Machine-learning estimates (not calculations)

According to ML-r2SCAN with HSE06 band edges, Ir at the Ga position in ordered Ga₀.₅Al₀.₅N (Pmc2₁) (remark: further charges may be stable) has a (−/0) defect level below the bottom of the conduction band of 1.27 eV. According to ML-DFT (r2SCAN), manganese carbide (Mn₂C) (Fd-3m) has an unsigned degree of spin polarisation at E_F of 16.2 %. According to ML-r2SCAN+U and HSE06, radium manganese fluoride (RaMn₂F₆) (P-31m) has a highest longitudinal-optic (LO) polar mode frequency of 446 cm⁻¹. According to ML-r2SCAN+rVV10, mercury technetium fluoride (Hg₂TcF₆) (P-1) has a hole DOS effective mass of 6.4 m₀. At the ML-DFT (r2SCAN) level, ZnCoON (Pca21) shows a highest electromechanical coupling k² in the thickness-shear mode of 4.8 %. According to ML-DFT (r2SCAN), Zr6RhSn2 (P-62m) has a reflectance at 550 nm of 51.2 %. According to ML-DFT (r2SCAN), HfZrPt2Cu2In2 (P-4m2) has an imaginary dielectric function ε_2 (interband only) at 0.5 eV of 3.21. According to ML-DFT (r2SCAN), samarium cobalt palladium nitride (Sm₂CoPdN) (P4/mmm) has a 400–700 nm absorption cross section per volume of a sphere in water in the small-particle limit of 17.9 μm²/μm³. At the ML-DFT (r2SCAN) level, La2CuRh3 (Fmmm) shows a bare intraband plasma frequency ħω_p of 2.75 eV. At the ML-DFT (r2SCAN) level, ScLiAs2 (P4/nmm) shows a bulk modulus −V(∂P/∂V) of 70 GPa. At the ML-r2SCAN shifted to the HSE06 gap level, MgSiAs2 (I-42d) shows a birefringence at a wavelength of 589 nm of 0.065. According to ML-r2SCAN+rVV10, Ni₃Cd₃Se₁₇S (P-1) has a Debye-averaged speed of sound of 1.91 km/s.